ML-r2SCAN with HSE06 band edges gives the interface between Nb₃Au and AlP (001) (remark: this method failed a lab check) an electron barrier of 0.57 eV.
ML-r2SCAN with HSE06 band edges gives the interface between IrSn and c-BN (001) (remark: this method failed a lab check) an electron barrier of 3.61 eV.
ML-r2SCAN with HSE06 band edges gives TaSi2 on H-terminated diamond(111) (remark: this method failed a lab check) an electron barrier of 4.78 eV.
ML-r2SCAN with HSE06 band edges gives the interface between CaSn₃ and β-Ga₂O₃ (100) (remark: this method failed a lab check) an electron barrier of 0.31 eV.
ML-r2SCAN with HSE06 band edges gives the interface between Ta₂Ni and diamond (111) (remark: this method failed a lab check) an electron barrier of 4.08 eV.
ML-r2SCAN with HSE06 band edges predicts that the interface between YC₂ and O-terminated diamond (100) (remark: this method failed a lab check) has an electron barrier of 3.70 eV.
ML-r2SCAN with HSE06 band edges gives ScPd on InAlAs2(001) (remark: this method failed a lab check) an electron barrier of 0.32 eV.
ML-r2SCAN with HSE06 band edges gives the interface between Ru₂Si and Ge (100) (remark: this method failed a lab check) an electron barrier of 0.62 eV.
ML-r2SCAN with HSE06 band edges predicts that the interface between CoIn₂ and 6H-SiC (0001) (remark: this method failed a lab check) has an electron barrier of 0.99 eV.
ML-r2SCAN with HSE06 band edges predicts that Sr5Ge3 on GaN(10-10) (remark: this method failed a lab check) has an electron barrier of 1.12 eV.
ML-r2SCAN with HSE06 band edges gives the interface between YGe and c-BN (110) (remark: this method failed a lab check) an electron barrier of 2.59 eV.
ML-r2SCAN with HSE06 band edges predicts that the interface between HfIr₃ and CdS (0001) (remark: this method failed a lab check) has an electron barrier of -0.18 eV.
ML-r2SCAN with HSE06 band edges predicts that the interface between LaRh₃ and H-terminated diamond (110) (remark: this method failed a lab check) has an electron barrier of 3.91 eV.
ML-r2SCAN with HSE06 band edges predicts that Ta2Ni on ZnO(10-10) (remark: this method failed a lab check) has an electron barrier of -0.25 eV.
ML-r2SCAN with HSE06 band edges predicts that the interface between LaPd₅ and Si (100), with interfacial Al (remark: this method failed a lab check) has an electron barrier of 0.59 eV.
ML-r2SCAN with HSE06 band edges predicts that the interface between HfRu and InP (100) (remark: this method failed a lab check) has an electron barrier of 0.32 eV.